Output of a DFT surrogate for materials that may not exist (not first-principles results)

Compound	Symmetry	Case	Functional	Adsorption energy of H by RPBE [eV]
Sr₆CaY₆MnSe₁₇	P3m1	(011̄1) face	ML-RPBE	0.68